ML-DFT (r2SCAN) gives TiTa2C3 in Immm an average linear thermal expansion coefficient at room temperature of 5.8 ppm/K.
ML-DFT (r2SCAN) predicts that YAuRu2O6 in P1 has an average linear thermal expansion coefficient at room temperature of 4.8 ppm/K.
ML-r2SCAN, quasi-harmonic to first order gives NaRa2ReO6 in Fm-3m a r²SCAN orientation-averaged coefficient of linear thermal expansion at room temperature of 15.8 ppm/K.
ML-DFT (r2SCAN) predicts that C3H20Cl2N2O5Pt in P-1 has an average linear thermal expansion coefficient at room temperature of 24.4 ppm/K.
ML-r2SCAN, quasi-harmonic to first order predicts that chalcopyrite MgSnP2 has a r²SCAN orientation-averaged coefficient of linear thermal expansion at room temperature of 4.5 ppm/K.
ML-r2SCAN+rVV10 gives Cs2Li2P2Se6 in C2/m an average linear thermal expansion coefficient at room temperature of 27.0 ppm/K.
ML-r2SCAN, quasi-harmonic to first order gives AlWReO8 in P3m1 a r²SCAN orientation-averaged coefficient of linear thermal expansion at room temperature of 12.2 ppm/K.
ML-r2SCAN, quasi-harmonic to first order gives SrAu2F8 in I422 a r²SCAN orientation-averaged coefficient of linear thermal expansion at room temperature of 20.2 ppm/K.
ML-DFT (r2SCAN) gives Gd3Al5O12 in Ia-3d an average linear thermal expansion coefficient at room temperature of 6.6 ppm/K.
ML-DFT (r2SCAN) gives ZnAlAsSe in R3m an average linear thermal expansion coefficient at room temperature of 6.5 ppm/K.
ML-r2SCAN, quasi-harmonic to first order predicts that Rb4Sb23 in Pm-3n has a r²SCAN orientation-averaged coefficient of linear thermal expansion at room temperature of 17.3 ppm/K.
ML-r2SCAN, quasi-harmonic to first order predicts that Ca3Sn2Pb4S12 in Cm has a r²SCAN orientation-averaged coefficient of linear thermal expansion at room temperature of 13.3 ppm/K.
ML-r2SCAN+rVV10 predicts that NaAsTe2 in R-3m has an average linear thermal expansion coefficient at room temperature of 25.4 ppm/K.
ML-r2SCAN, quasi-harmonic to first order gives S6Pd16Ge7 in Fm-3m a r²SCAN orientation-averaged coefficient of linear thermal expansion at room temperature of 12.2 ppm/K.
ML-r2SCAN, quasi-harmonic to first order gives NiCr4Te8 in Pn-3m a r²SCAN orientation-averaged coefficient of linear thermal expansion at room temperature of 13.1 ppm/K.
ML-r2SCAN, quasi-harmonic to first order predicts that Pr8Mn3Ga15Co20Sn16 in Cmmm has a r²SCAN orientation-averaged coefficient of linear thermal expansion at room temperature of 13.6 ppm/K.
ML-DFT (r2SCAN) predicts that Sc8TiN6 in R-3 has an average linear thermal expansion coefficient at room temperature of 7.4 ppm/K.
ML-DFT (r2SCAN) gives Bi2SeS2 in R3m an average linear thermal expansion coefficient at room temperature of 14.9 ppm/K.
ML-r2SCAN+rVV10 predicts that GeSb2Te4 (GST124) in R-3m has an average linear thermal expansion coefficient at room temperature of 18.4 ppm/K.
ML-DFT (r2SCAN) gives MgCdHg10Te4Se8 in P-3c1 an average linear thermal expansion coefficient at room temperature of 9.7 ppm/K.
ML-DFT (r2SCAN) predicts that Pd5InGe in P4/mmm has an average linear thermal expansion coefficient at room temperature of 12.6 ppm/K.
ML-r2SCAN, quasi-harmonic to first order predicts that Sc3RuC in Pm-3m has a r²SCAN orientation-averaged coefficient of linear thermal expansion at room temperature of 8.1 ppm/K.
ML-DFT (r2SCAN) predicts that Mg2Fe in I4/mmm has an average linear thermal expansion coefficient at room temperature of 18.1 ppm/K.
ML-DFT (r2SCAN) gives Cu5Ga3 in Imm2 an average linear thermal expansion coefficient at room temperature of 19.0 ppm/K.